Estimated by a model fitted to DFT

When cubic zinc sulfide (100) with an YRh₂(100) overlayer is calculated with surrogate r2SCAN+rVV10 (remark: this method failed a lab check: work of separation), the work per unit area to separate the interface into two free surfaces is 2.87 J/m2.
We ran surrogate r2SCAN+rVV10 on titanium dioxide (110) [P4₂/mnm] with a LSO(101̄) overlayer and found that its work per unit area to separate the interface into two free surfaces is 1.02 J/m2.
When calcium sulfate (001) with a hafnium disulfide (0001) overlayer is calculated with surrogate r2SCAN+rVV10, the work per unit area to separate the interface into two free surfaces is 0.24 J/m2.
We ran surrogate r2SCAN+rVV10 on cerium(111)/orthorhombic perovskite-structured lanthanum gallate (100) (remark: this method failed a lab check: a work of adhesion's change between two substrates) and found that its reversible work per unit area to separate the interface into two free surfaces is 2.45 J/m2.
When TbMg(110) with a tetragonal yttrium disilicide (001) overlayer is calculated with surrogate r2SCAN+rVV10, the work per unit area to separate the interface into two free surfaces is 2.2 J/m2.
When AlInN₂(010) [wurtzite (10-10)] with a strontium molybdate (101) overlayer is calculated with surrogate r2SCAN+rVV10, the work per unit area to separate the interface into two free surfaces is 0.88 J/m2.
We ran surrogate r2SCAN+rVV10 on Pm-3m TmIn3(110) on I-42d AgInTe2(110) (remark: this method failed a lab check: work of separation) and found that its work per unit area to separate the interface into two free surfaces is 1.34 J/m2.
When P63/mmc AuSn(0001) on I-4 Ni3P(110) is calculated with surrogate r2SCAN+rVV10, the work per unit area to separate the interface into two free surfaces is 2.09 J/m2.
We ran surrogate r2SCAN+rVV10 on beryllium oxide (112̄0) with a TaNi₃(010) overlayer (remark: this method failed a lab check: work of separation) and found that its work per unit area to separate the interface into two free surfaces is 2.23 J/m2.
When triiron aluminide (100) with a terbium arsenide (100) overlayer is calculated with surrogate r2SCAN+rVV10, the work per unit area to separate the interface into two free surfaces is 3.08 J/m2.
When LaPt₂(100) with an Y₃Ge₅(011) overlayer is calculated with surrogate r2SCAN+rVV10, the work per unit area to separate the interface into two free surfaces is 2.72 J/m2.
We ran surrogate r2SCAN+rVV10 on scandium tantalate (110) with a Rb₂PtC₂(101̄0) overlayer and found that its work per unit area to separate the interface into two free surfaces is 0.36 J/m2.
We ran surrogate r2SCAN+rVV10 on ruthenium aluminide (110) with a scandium monogermanide (111) overlayer and found that its work per unit area to separate the interface into two free surfaces is 3.14 J/m2.
We ran surrogate r2SCAN+rVV10 on Ta₂Se(001) with a ScPd₃(110) overlayer and found that its work per unit area to separate the interface into two free surfaces is 1.46 J/m2.
We ran surrogate r2SCAN+rVV10 on P63/mmc Cd(0001) on R-3m Ti8C5(0001) and found that its work per unit area to separate the interface into two free surfaces is 3.19 J/m2.
When strontium fluoride (111) with a zirconium monosulfide (001) overlayer is calculated with surrogate r2SCAN+rVV10 (remark: this method failed a lab check: work of separation), the work per unit area to separate the interface into two free surfaces is 0.58 J/m2.
We ran surrogate r2SCAN+rVV10 on silver oxide (100) with a tantalum nitride (101̄0) [P6̄m2] overlayer (remark: this method failed a lab check: work of separation) and found that its work per unit area to separate the interface into two free surfaces is 1.74 J/m2.
When yttrium dihydride (110) with a cesium(110) overlayer is calculated with surrogate r2SCAN+rVV10, the work per unit area to separate the interface into two free surfaces is 0.52 J/m2.
When AlInP₂(100) [zincblende (110)] with a Hf₃Al₃C₅(0001) overlayer is calculated with surrogate r2SCAN+rVV10 (remark: this method failed a lab check: work of separation), the work per unit area to separate the interface into two free surfaces is 2.17 J/m2.
When iridium(111)/silicon carbide (101̄0) (4H type) is calculated with surrogate r2SCAN+rVV10 (remark: this method failed its lab check), the reversible work per unit area to separate the interface into two free surfaces is 3.53 J/m2.
When Nb₂B₃(010) with a palladium(111) overlayer is calculated with surrogate r2SCAN+rVV10, the work per unit area to separate the interface into two free surfaces is 4.92 J/m2.
When rubidium manganese fluoride (100) with a palladium diarsenide (100) overlayer is calculated with surrogate r2SCAN+rVV10 (remark: this method failed a lab check: work of separation), the work per unit area to separate the interface into two free surfaces is 0.61 J/m2.
When trivanadium silicide (100) with a tantalum nitride (101̄1) [P6̄2m] overlayer is calculated with surrogate r2SCAN+rVV10, the work per unit area to separate the interface into two free surfaces is 4.03 J/m2.
We ran surrogate r2SCAN+rVV10 on Immm Nb3B4(001) on Fm-3m CaF2(110) (remark: this method failed a lab check: work of separation) and found that its work per unit area to separate the interface into two free surfaces is 0.89 J/m2.
We ran surrogate r2SCAN+rVV10 on I4/mmm Gd2BiO2(001) on P6/mmm TiB2(10-11) and found that its work per unit area to separate the interface into two free surfaces is 2.64 J/m2.
When scandium monotelluride (101̄1) with a tungsten mononitride (101̄0) overlayer is calculated with surrogate r2SCAN+rVV10, the work per unit area to separate the interface into two free surfaces is 2.01 J/m2.
We ran surrogate r2SCAN+rVV10 on palladium(100) with a LaPt₂(111) overlayer and found that its work per unit area to separate the interface into two free surfaces is 3.95 J/m2.
We ran surrogate r2SCAN+rVV10 on bismuth trifluoride (100) with a rhenium(101̄0) overlayer (remark: this method failed a lab check: work of separation) and found that its work per unit area to separate the interface into two free surfaces is 1.48 J/m2.
We ran surrogate r2SCAN+rVV10 on CuAu₃(110) with a titanium trialuminide (001) overlayer and found that its work per unit area to separate the interface into two free surfaces is 3.42 J/m2.
We ran surrogate r2SCAN+rVV10 on P-421c Pd4Se(100) on I-42m Cu2WS4(001) (remark: this method failed a lab check: work of separation) and found that its work per unit area to separate the interface into two free surfaces is 1.4 J/m2.
We ran surrogate r2SCAN+rVV10 on lead(II) oxide (100) with a titanium diboride (0001) overlayer (remark: this method failed a lab check: work of separation) and found that its work per unit area to separate the interface into two free surfaces is 1.31 J/m2.
We ran surrogate r2SCAN+rVV10 on Fm-3m Mg2Si(110) on F-43m ZnS(110) and found that its work per unit area to separate the interface into two free surfaces is 0.78 J/m2.